# Properties predicted by machine learning for possibly hypothetical materials

Q: What does ML-HSE06 give for a native Hf interstitial (Hf_i) in Hf2ON2 [I4/mmm, no. 139] (remark: further charges may be stable)?
A: The transition level above valence band (+1/0) is 2.99 eV.

Q: What does ML-r²SCAN with HSE06 band edges give for an I atom occupying an O lattice site (I_O) in BeInFeO4 [Cmcm, no. 63] (remark: further charges may be stable)?
A: The transition level above valence band (+1/0) is 3.07 eV.

Q: What does ML-r²SCAN with HSE06 band edges give for an In atom occupying a Li lattice site (In_Li) in Li7TaO6 [R3, no. 146] (remark: further charges may be stable)?
A: The transition level above valence band (+1/0) is 4.36 eV.

Q: What does ML-r²SCAN with HSE06 band edges give for a Cr atom occupying a Pa lattice site (Cr_Pa) in Sr2PaN3 [Fddd, no. 70] (remark: further charges may be stable)?
A: The transition level above valence band (+1/0) is 0.90 eV.

Q: What does ML-DD-RSH-CAM give for a native W interstitial (W_i) in Ra2CuWO6 [I4/mmm, no. 139] (remark: further charges may be stable)?
A: The transition level above valence band (+1/0) is 3.93 eV.

Q: What does ML-HSE06 give for Si on Te's site in Sb3AsTe6 [R3m] (remark: further charges may be stable)?
A: The transition level above valence band (+1/0) is 0.10 eV.

Q: What does ML-HSE06 give for a native Sr interstitial (Sr_i) in SrZn2As2 [P-3m1, no. 164] (remark: further charges may be stable)?
A: The transition level above valence band (+1/0) is 1.06 eV.

Q: What does ML-HSE06 give for an In atom occupying a S lattice site (In_S) in BaPd2S4 [P21/m, no. 11] (remark: further charges may be stable)?
A: The transition level above valence band (+1/0) is 0.77 eV.

Task: estimate the ML-HSE06 result for S on P's site in CdZnGe2P4 [I-4] (remark: further charges may be stable).
Answer: transition level above valence band (+1/0) 1.47 eV

Task: estimate the ML-r²SCAN+rVV10 with HSE06 band edges result for Nb on Ti's site in TiS2 [P-3m1] (remark: further charges may be stable).
Answer: transition level above valence band (+1/0) 0.46 eV

Task: estimate the ML-HSE06 result for a Ga-on-Cd antisite defect (Ga_Cd) in CdGa4As4Se [R3m, no. 160] (remark: further charges may be stable).
Answer: transition level above valence band (+1/0) 1.13 eV

Q: What does ML-DD-RSH-CAM give for a S vacancy (V_S) in Nd2Ni7SO10 [P63/mmc, no. 194] (remark: further charges may be stable; 4f levels left out)?
A: The transition level above valence band (+1/0) is 1.30 eV.

Q: What does ML-r²SCAN with HSE06 band edges give for an O atom occupying an As lattice site (O_As) in FeAs4 [C2221, no. 20] (remark: further charges may be stable)?
A: The transition level above valence band (+1/0) is 0.76 eV.

Task: estimate the ML-r²SCAN+rVV10 with HSE06 band edges result for a Na-on-Ga antisite defect (Na_Ga) in Fr6Na3GaSb4 [P63/mmc, no. 194] (remark: further charges may be stable).
Answer: transition level above valence band (+1/0) 0.27 eV

Q: What does ML-r²SCAN+rVV10 with HSE06 band edges give for an O atom occupying a Bi lattice site (O_Bi) in Ba2MgBi2 [Cmc21, no. 36] (remark: further charges may be stable)?
A: The transition level above valence band (+1/0) is 0.66 eV.

Q: What does ML-r²SCAN+rVV10 with HSE06 band edges give for an Al atom occupying a Mg lattice site (Al_Mg) in Ba2MgBiSb [Cmc21, no. 36] (remark: further charges may be stable)?
A: The transition level above valence band (+1/0) is 1.12 eV.